These calculated values have been blurred a little, so none is exact.

The short answer is that the approximate HSE06 E_m in the (0 0 1) plane for vacancy-assisted diffusion of substitutional germanium on lanthanum sites in hexagonal La2O3 (q = -2) (remark: The lowest form's or the saddle's largest moves, in the smaller cell and then in HSE06, add up to over 0.8 Å, so HSE06's value is less sure) is about 1.94 eV.
Approximate r2SCAN+rVV10 with HSE06 band edges predicts the valence-band edge of the film above that of the substrate for orthorhombic MgTe2O5(110) on top of defect chalcopyrite ZnIn2Te4(100) to be about -1.22 eV.
If you need the substitutional impurity energy on the arsenic site in the bulk region of In0.5Al0.5As, referenced to the principal interface site for N replacing As or P at the interface of In0.5Al0.5As grown on InP(001) (1.43 x 10^14 cm^-2), approximate HSE06 gives about -0.23 eV.
The approximate r2SCAN result for the intergranular segregation free energy of molybdenum containing dissolved yttrium at 550 kelvin is about -1.48 eV.
For the vacancy–vacancy complex (V_O–V_O) in ordered Hf0.5Zr0.5O2 (#7, modeled as an ordered alloy), approximate HSE06 gives the E_b for Fermi energy at the conduction band edge (> 0 is attractive) as about 0.45 eV.
The approximate r2SCAN number for the interfacial segregation energy (Ge bulk reference) of a substitutional Mg impurity (Ge or Si site) at the Ge-on-Si(111) interface (1.95 x 10^14 cm^-2) is 0.1 eV.
The approximate r2SCAN result for the lowest calculated energy vs. the NN pair (charge -1, separation 4.52 Å) of the nitrogen–magnesium complex (N_P–Mg_Ga) in 3C-GaP is 0.8 eV.
